Estimated by a model fitted to DFT

crystal; method; remark; W_sep [J/m2]
Fd-3m SrPd2(100) on P6/mmm ZrB2(11-20); estimated r²SCAN+rVV10; -; 3.04
Fm-3m LaSb(100) on Im-3m Mo(110); estimated r²SCAN+rVV10; -; 2.36
hexagonal SrPd5(0001) on top of trigonal CaZn2P2(0001); estimated r²SCAN+rVV10; this method failed a lab check: work of separation; 2.27
perovskite YCrO3(001) on top of cubic RbCaF3(110); estimated r²SCAN+rVV10; -; 1.29
Fd-3m LaNi2(100) on Pnma Sr3SiO(010); estimated r²SCAN+rVV10; this method failed a lab check: work of separation; 1.82
tetragonal Mo5Si3(100) on top of trigonal Ti6O(10-10); estimated r²SCAN+rVV10; -; 5.15
rhombohedral Bi2Te2Se(0001) on top of monoclinic ZnV2O6(201); estimated r²SCAN+rVV10; -; 0.29
tetragonal Ir3Si(110) on top of monoclinic TaTe2(20-1); estimated r²SCAN+rVV10; -; 1.82
tetragonal CrO2(110) on top of rhombohedral RbHoS2(10-14); estimated r²SCAN+rVV10; this method failed a lab check: work of separation; 0.93
cubic SrTl(111) on top of cubic SiGe(110); estimated r²SCAN+rVV10; this method failed a lab check: work of separation; 1.73
Pnma NiSi(001) on P6/mmm ZrB2(0001); estimated r²SCAN+rVV10; -; 4.23
Heusler Co2MnGe(100) on top of tetragonal CuAl2(101); estimated r²SCAN+rVV10; -; 4.13
I4/mcm Nb5Si3(101) on Cmcm Hf3AlN(001); estimated r²SCAN+rVV10; -; 3.97
hexagonal YB2(10-10) on top of delafossite PtCoO2(01-12); estimated r²SCAN+rVV10; -; 4.11
hexagonal NbN(10-10) on top of hexagonal MoN(10-10); estimated r²SCAN+rVV10; -; 3.11
AlB2-type YSi2(10-10) on top of tetragonal MoO2(100); estimated r²SCAN+rVV10; -; 1.71
rhombohedral Sr2NBr(10-14) on top of cubic SiGe(110); estimated r²SCAN+rVV10; -; 1
Sc(0001) in contact with CdF2(111); estimated r²SCAN+rVV10; this method failed a lab check: a work of adhesion's change between two substrates; 3.75
CaCu5-type ThIr5(10-10) on top of cubic MgAg(100); estimated r²SCAN+rVV10; -; 3.68
P63/m Ba4Ta2O9(0001) on I41/amd TaBO4(100); estimated r²SCAN+rVV10; -; 0.54
R-3m Ti8C5(0001) on Fd-3m LaMg2(111); estimated r²SCAN+rVV10; -; 3.26
fcc Al(100) on top of cubic FeCo(110); estimated r²SCAN+rVV10; -; 4.07
cubic Xe(111) on top of cubic ScN(100); estimated r²SCAN+rVV10; -; 0.2
η′-Cu6Sn5(001) on top of orthorhombic NbB(111); estimated r²SCAN+rVV10; -; 3.06
rhombohedral ZnTiO3(0001) on top of rhombohedral SmSI(0001); estimated r²SCAN+rVV10; -; 0.29
Fm-3m NbN(100) on P63/mmc Ti2AlN(10-10); estimated r²SCAN+rVV10; -; 1.55
cubic YB12(110) on top of tetragonal Ta5Ge3(110); estimated r²SCAN+rVV10; -; 5.17
Pm-3m Pd3Sn(110) on I-42d AgGaS2(101); estimated r²SCAN+rVV10; this method failed a lab check: work of separation; 1.65
Pm-3m YZn(110) on I-42d ZnSnAs2(110); estimated r²SCAN+rVV10; this method failed a lab check: work of separation; 1.91
cubic CoGa(110) on top of rhombohedral BaGeF6(11-20); estimated r²SCAN+rVV10; this method failed a lab check: work of separation; 0.4
Ni(001) in contact with Sn-terminated SrSnO3(010); estimated r²SCAN+rVV10; this method failed a lab check: a work of adhesion's change between two substrates; 2.3
Fm-3m ThGe(100) on P4/mmm BaNb4O6(001); estimated r²SCAN+rVV10; -; 2.03